{"compound": "orthorhombic Fr2Rh3S4", "space_group": "Fmmm, No. 69", "method": "ML-DD-r²SCANH with spin-orbit coupling", "predicted band gap Eg [eV]": 1.98}
{"compound": "orthorhombic Sr2C3", "space_group": "Fdd2, No. 43", "method": "ML-HSE06 hybrid DFT", "predicted band gap Eg [eV]": 1.75}
{"compound": "monoclinic VCu4Ni6Se18", "space_group": "C2/m, No. 12", "method": "ML-HSE06 hybrid DFT", "predicted band gap Eg [eV]": 0.00}
{"compound": "tetragonal ordered Sn0.2Ge0.8Se1.2S0.8", "space_group": "I-4, No. 82", "method": "ML-HSE06 hybrid DFT", "predicted band gap Eg [eV]": 2.69}
{"compound": "cubic RaSrAlRuO6", "space_group": "F-43m, No. 216", "method": "ML-HSE06 hybrid DFT", "predicted band gap Eg [eV]": 1.99}
{"compound": "triclinic Sr12Mn6O23", "space_group": "P-1, No. 2", "method": "ML-GW (G₀W₀@r²SCAN)", "predicted band gap Eg [eV]": 1.89}
{"compound": "tetragonal LiGeTbS4", "space_group": "I-4, No. 82", "method": "ML-DD-r²SCANH with spin-orbit coupling", "remark": "4f levels left out", "predicted band gap Eg [eV]": 3.72}
{"compound": "cubic Hg3Se2F2", "space_group": "I2_13, No. 199", "method": "ML-HSE06 hybrid DFT", "predicted band gap Eg [eV]": 2.72}